Calculated results with some random noise added

When the Cl_O-Ga_Zr complex in monoclinic ZrO2 is calculated with approximate HSE06, the neutral-state association energy is 6 eV.
We ran approximate HSE06 on interstitial F [+1] in GeO2 (α-quartz) and found that its migration barrier (along [0 0 1]) is 1.84 eV.
When Sn at a site normally held by Hf in the first coordination shell of a single Al atom replacing Hf in baddeleyite-type HfO2 is calculated with approximate HSE06, the binding energy (attraction positive) for Al_Hf(0) + Sn_Hf(0) → Al_Hf–Sn_Hf(0) is -0.3 eV.
When the first-neighbour pair formed by the N_O substitutional defect and the Al-on-Y substitution in bixbyite Y2O3 is calculated with approximate HSE06, the binding energy (positive if they attract) (between neutral defects) is 0.35 eV.
We ran approximate HSE06 on the N monovacancy next to the H interstitial in Si2N2O [Cmc21] (remark: v_N–H_i(+4) may not be converged; v_N–H_i can rearrange into a lower defect; at or just beyond a band edge in HSE06) and found that its energy of the +4/+2 transition above the valence band top is -0.09 eV.
We ran approximate HSE06 on Al at a site normally held by B next to the Al_B substitutional defect in bulk hexagonal BN (remark: Al_B–Al_B(0) has rearranged away from the named sites) and found that its binding energy of the 0 complex is 0.26 eV.
When the As vacancy beside Si in place of one In atom in CuAu-I ordered InGaAs2 [P-4m2] (an ordered alloy) is calculated with approximate HSE06 (remark: the host may rearrange around Si_In–v_As(0)), the binding energy for Si_In(+1) + v_As(+1) + 2 e⁻ → Si_In–v_As(0) is -0.62 eV.
We ran approximate HSE06 on Hf at a site normally held by Al and a vacant O site side by side in α-Al2O3 and found that its binding energy (positive if they attract) (between neutral defects) is 1.36 eV.
We ran approximate HSE06 on the Mo_In-O_i complex in bixbyite In2O3 [Ia-3] and found that its binding energy with pair and constituents neutral is 2.65 eV.
When Al substituting for C in the first coordination shell of As at a site normally held by C in C [Fd-3m] is calculated with approximate HSE06, the charge transition level (+2/+1) below the conduction band minimum is 4.82 eV.
We ran approximate HSE06 on a complex of the H interstitial and a single Sn atom replacing In at nearest-neighbour separation in InGaZnO4 [P2/m] (an ordered alloy) and found that its binding energy (positive if they attract) (Fermi level at the conduction band's bottom) is -0.45 eV.
When S in interstitial configuration carrying total charge -2 in SiO2 (α-quartz) is calculated with approximate HSE06, the diffusion barrier (along [0 0 1]) is 0.78 eV.
When an extra, interstitial H atom paired with a H atom at an interstitial site in Cu2O [Pn-3m] is calculated with approximate HSE06, the binding energy (positive if they attract) (H_i(0) + H_i(0) → H_i–H_i(0)) is 1.13 eV.
When the Sn_Si-Zn_Si pair in c-Si is calculated with approximate HSE06, the binding energy when E_F lies at the valence band's top is 0.55 eV.
We ran approximate HSE06 on Mo on interstitial sites with charge 0 in ZnTe [F-43m] (zinc-blende) (remark: The search reached its limit of time before it had tried every likely hop, so a lower path is likelier than usual; At the highest saddle the closed shell isn't the lowest electronic state; If the spin changes on the way, to 4 unpaired electrons, the barrier in r2SCAN could be as low as 0.58 eV; If the spin changes on the way, to 4 unpaired electrons, the barrier in HSE06 could be as low as 0.59 eV; If the spin changes on the way, to 2 unpaired electrons, the barrier in r2SCAN in the smaller cell could be as low as 1.16 eV) and found that its rate-limiting migration barrier (in all three dimensions) is 2.41 eV.
We ran approximate r2SCAN on the 0 state of diffusing Pd interstitials in CaF2 (fluorite-type) and found that its hopping barrier for long-range diffusion (in all three dimensions) is 1.07 eV.
We ran approximate HSE06 on Zr on Al's site next to Zr on Al's site in wurtzite AlN and found that its energy of the -1/-2 transition below the conduction band bottom is 0.25 eV.
When a vacancy of O next to interstitial H in hafnon (HfSiO4) is calculated with approximate HSE06, the neutral-state association energy is 1.75 eV.
When the first-neighbour pair formed by a single Cl atom replacing Se and an interstitial H atom in 2H-WSe2 [P63/mmc] is calculated with approximate HSE06, the complex binding energy, Cl_Se(0) + H_i(0) + e⁻ → Cl_Se–H_i(-1) is 1.21 eV.
We ran approximate HSE06 on one Mn atom in place of a host Ga atom as a nearest neighbour of a single Cd atom replacing Ga in wurtzite GaN and found that its binding energy of the neutral pair is 1.25 eV.
When the F_O-N_O pair in hexagonal La2O3 [P-3m1] is calculated with approximate HSE06 (remark: the host may rearrange around F_O–N_O(+5); F_O–N_O(+5) may not be converged; F_O–N_O(+3) has rearranged away from the named sites; the host may rearrange around F_O–N_O(+3)), the transition level above valence band (+5/+3) is 1.52 eV.
We ran approximate HSE06 on interstitial H as a nearest neighbour of Si substituting for As in zinc-blende BAs and found that its E(0/-2) − E_VBM is 1.75 eV.
We ran approximate HSE06 on substitutional In on the Ga sublattice paired with N in place of one As atom in zinc-blende GaAs and found that its neutral-state association energy is 0.44 eV.
We ran approximate r2SCAN on Ga on the Ru site paired with a Ru vacancy in hcp Ru and found that its energy barrier for diffusion (excluding formation) (in all three dimensions) is 2.75 eV.
When the La_Zr-La_Zr pair in zircon (ZrSiO4) is calculated with approximate HSE06, the binding energy when E_F lies at the host's own trapped electron's level is -0.18 eV.
We ran approximate r2SCAN on interstitial B diffusion in Y3Al5O12 [Ia-3d] (garnet, charge +3) and found that its activation energy for migration (in all three dimensions) is 1.22 eV.
We ran approximate HSE06 on the nearest-neighbour configuration of Si occupying one Al site and an empty Al lattice site in cubic AlAs (remark: Si_Al–v_Al can rearrange into a lower defect; v_Al can rearrange into a lower defect) and found that its binding energy (positive if they attract) (Si_Al(+1) + v_Al(-3) → Si_Al–v_Al(-2)) is 0.88 eV.
When Se at a site normally held by S and Ti substituting for Mo side by side in 2H-MoS2 [P63/mmc] is calculated with approximate HSE06, the binding energy (positive if they attract) (Se_S(0) + Ti_Mo(-2) → Se_S–Ti_Mo(-2)) is -0.02 eV.
We ran approximate HSE06 on Ga on the Ge site next to S substituting for Ge in diamond-cubic Ge [Fd-3m] and found that its complex binding energy for total charge 0 is 0.93 eV.
We ran approximate HSE06 on substitutional Ti on the Si sublattice beside substitutional S on the C sublattice in 4H-SiC and found that its neutral-state association energy is 1.77 eV.
When a missing zinc atom in wurtzite ZnO [P63mc] is calculated with approximate HSE06, the thermodynamic -1/-2 level above the valence band is 1.95 eV.
When Pd_Rh + V_Rh complex in Rh (fcc) is calculated with approximate r2SCAN, the activation energy for migration (in all three dimensions) is 1.71 eV.